Approximate values from a learned model for materials that may not exist:

According to ML-DFT (r2SCAN), Au<sub>5</sub>Co (R32) has a color coordinate L* of 84.7. At the ML-DFT (r2SCAN) level, FeNb<sub>2</sub>Pt<sub>6</sub> (R-3) shows a color coordinate L* of 80.1. At the ML-DFT (r2SCAN) level, LiPd (P-6m2) shows a color coordinate L* of 78.9. At the ML-DFT (r2SCAN) level, C<sub>4</sub>SiV<sub>16</sub> (C2/m) shows a color coordinate L* of 80.2. According to ML-DFT (r2SCAN), AlHf (P6/mmm) has a color coordinate L* of 79.4. At the ML-DFT (r2SCAN) level, Au<sub>2</sub>Rh<sub>2</sub>Tb (I4/mmm) shows a color coordinate L* of 79.2. At the ML-DFT (r2SCAN) level, ordered LaIn<sub>0.75</sub>Ga<sub>0.25</sub> (Pmm2) shows a color coordinate L* of 76.2. At the ML-DFT (r2SCAN) level, Al<sub>4</sub>HfRh (Cmcm) shows a color coordinate L* of 80.3. According to ML-DFT (r2SCAN), AgSrZn (Pnma) has a color coordinate L* of 85.7. According to ML-r2SCAN+rVV10, Au2PtGeTe4 (I-4) has a color coordinate L* of 69.2. According to ML-DFT (r2SCAN), Ag2Mg3Zr (P4/mmm) has a color coordinate L* of 85.7. At the ML-DFT (r2SCAN) level, Li<sub>5</sub>Sc<sub>6</sub> (Immm) shows a color coordinate L* of 79.5. At the ML-DFT (r2SCAN) level, Mg<sub>5</sub>PdZn<sub>4</sub> (P4/mmm) shows a color coordinate L* of 93.6. According to ML-DFT (r2SCAN), Pt2Te3 (C2/m) has a color coordinate L* of 82.5. At the ML-DFT (r2SCAN) level, Ca<sub>4</sub>PtRu (C2/c) shows a color coordinate L* of 76.7. At the ML-r2SCAN+rVV10 level, NaSnTe<sub>5</sub> (Cm) shows a color coordinate L* of 77.6.